Approximate values from a learned model for known or invented materials.

- Cd3ZnTe4 (I-42m), Li on Zn's site, in the growth that favours it most: ML-r²SCAN+rVV10 with HSE06 band edges (remark: further charges may be stable) formation energy with Fermi level in mid gap 0.07 eV
- HfO<sub>7</sub>Si<sub>2</sub>Sn (C2, no. 5), niobium replacing hafnium, growth conditions most conducive to defect formation: ML-r²SCAN with HSE06 band edges (remark: further charges may be stable) formation energy with Fermi level in mid gap 1.22 eV
- BeCaP<sub>4</sub>Si<sub>2</sub> (I-4, no. 82), interstitial hydrogen: an ML model of the study of a defect (r²SCAN, against HSE06's band edges) (remark: further charges may be stable) defect's formation energy in mid-gap, under the growth that favours it 1.15 eV
- Ba<sub>4</sub>Se<sub>3</sub>Te (Pmmm, no. 47), nitrogen replacing selenium, growth conditions most conducive to defect formation: ML-r²SCAN with HSE06 band edges (remark: further charges may be stable) formation energy with Fermi level in mid gap 1.95 eV
- tin disulfide (SnS<sub>2</sub>) (R-3m, no. 166), antimony replacing tin, growth conditions most conducive to defect formation: ML-r²SCAN+rVV10 with HSE06 band edges (remark: further charges may be stable) formation energy with Fermi level in mid gap 0.18 eV
- Na3PaSn2S6 (C2/m), P on S's site: an ML model of the study of a defect (r²SCAN+rVV10, against HSE06's band edges) (remark: further charges may be stable) defect's formation energy in mid-gap, under the growth that favours it 0.87 eV
- Ba<sub>4</sub>SrO<sub>5</sub> (barium strontium oxide) (I4/m, no. 87), sodium replacing strontium, growth conditions most conducive to defect formation: ML-r²SCAN with HSE06 band edges (remark: further charges may be stable) formation energy with Fermi level in mid gap -0.26 eV
- N<sub>12</sub>P<sub>6</sub>SSr<sub>4</sub> (I-43m, no. 217), missing nitrogen atom, growth conditions most conducive to defect formation: ML-r²SCAN with HSE06 band edges (remark: further charges may be stable) formation energy with Fermi level in mid gap 2.15 eV
- K3Ba2F7 (I4/mmm), K vacancy, in the growth that favours it most: ML-r²SCAN with HSE06 band edges (remark: further charges may be stable) formation energy with Fermi level in mid gap -1.06 eV
- C<sub>9</sub>H<sub>20</sub>Cl<sub>2</sub>N<sub>2</sub>O<sub>5</sub>Pt (P-1, no. 2), carbon interstitial, growth conditions most conducive to defect formation: ML-r²SCAN+rVV10 with HSE06 band edges (remark: further charges may be stable) formation energy with Fermi level in mid gap 3.86 eV
- NaBaP3O9 (P212121), interstitial H, in the growth that favours it most: ML-r²SCAN with HSE06 band edges (remark: further charges may be stable) formation energy with Fermi level in mid gap 1.44 eV
- RaIn2O4 (P21/m), N on O's site, in the growth that favours it most: ML-r²SCAN with HSE06 band edges (remark: further charges may be stable) formation energy with Fermi level in mid gap 2.89 eV
- BaCu6Ge2S8 (Pbcm), Sb on Ge's site, in the growth that favours it most: ML-r²SCAN with HSE06 band edges (remark: further charges may be stable) formation energy with Fermi level in mid gap 1.09 eV
- AlSe<sub>3</sub>Si (P-31m, no. 162), missing silicon atom, growth conditions most conducive to defect formation: ML-r²SCAN+rVV10 with HSE06 band edges (remark: further charges may be stable) formation energy with Fermi level in mid gap 1.70 eV
- GeO<sub>5</sub>Pb<sub>3</sub> (P2<sub>1</sub>, no. 4), missing germanium atom, growth conditions most conducive to defect formation: ML-r²SCAN with HSE06 band edges (remark: further charges may be stable) formation energy with Fermi level in mid gap 2.89 eV
- Ba<sub>5</sub>Al<sub>6</sub>O<sub>14</sub> (barium aluminum oxide) (P2<sub>1</sub>/c, no. 14), aluminum interstitial, growth conditions most conducive to defect formation: ML-r²SCAN with HSE06 band edges (remark: further charges may be stable) formation energy with Fermi level in mid gap -0.23 eV